At the ML-HSE06 level, SrZrZnAu [Cmmm] shows a predicted energy band gap of 0.00 eV. At the ML-r2SCAN+rVV10 level, Mg3Hf2Se7 [I4/mmm] shows a bulk modulus K of 70 GPa. At the ML-r²SCAN level, a Lu5Si3/Si(110) stack shows an interfacial energy of 0.83 J m⁻². At the ML-r2SCAN+rVV10 level, an orthorhombic PtSi(011)/tetragonal MgF2(100) junction, fit 2 (remark: this method failed a lab check) shows an ideal work of separation of 0.40 J m⁻².